Machine-learning estimates, not calculations

ML-HSE06 gives the Mn<sub>Al</sub>-v<sub>Al</sub> complex in wurtzite AlN a binding energy of the complex (Mn<sub>Al</sub>′ + v<sub>Al</sub>′′′ -> (Mn<sub>Al</sub>–v<sub>Al</sub>)′′′′, > 0 is attractive) of -1.37 eV.
ML-predicted HSE06 predicts that the F<sub>O</sub>-La<sub>Hf</sub> complex in HfO<sub>2</sub> [Pca2<sub>1</sub>] has a binding energy of the complex (F<sub>O</sub><sup>•</sup> + La<sub>Hf</sub><sup>•</sup> -> (F<sub>O</sub>–La<sub>Hf</sub>)<sup>••</sup>, > 0 is attractive) of 0.09 eV.
ML-predicted r2SCAN gives diffusion of the F<sub>As</sub>-v<sub>As</sub> complex in ordered In<sub>0.5</sub>Ga<sub>0.5</sub>As [P-4m2] (ordered zinc-blende, q=+3) a migration barrier of 2.21 eV.
ML-predicted HSE06 gives Te on O's site next to interstitial Cu in α-quartz SiO2 [P3221] a binding energy of the complex (E<sub>F</sub> at the CBM, > 0 is attractive) of 0.92 eV.
ML-estimated HSE06 predicts that the Cd<sub>Ga</sub>-Cl<sub>O</sub> complex in monoclinic Ga<sub>2</sub>O<sub>3</sub> (remark: shallow levels aren't counted) has a transition level ε(2+/+) measured down from the CBM of 3.88 eV.
surrogate HSE06 gives the S<sub>O</sub>-Ni<sub>i</sub> complex in monoclinic ZrO<sub>2</sub> [P2<sub>1</sub>/c] a binding energy of the complex (S<sub>O</sub><sup>×</sup> + Ni<sub>i</sub>′′ -> (S<sub>O</sub>–Ni<sub>i</sub>)′′, > 0 is attractive) of 0.71 eV.
ML-HSE06 predicts that the O<sub>i</sub>-Si<sub>i</sub> complex in beta-Si<sub>3</sub>N<sub>4</sub> has a binding energy of the complex (O<sub>i</sub>′′ + Si<sub>i</sub><sup>•</sup> -> (O<sub>i</sub>–Si<sub>i</sub>)′, > 0 is attractive) of 2.42 eV.
estimated HSE06 gives diffusion of the Ni<sub>Y</sub>-v<sub>Y</sub> complex in Y<sub>2</sub>O<sub>3</sub> [Ia-3] (bixbyite, q=-2) a migration barrier of 2.48 eV.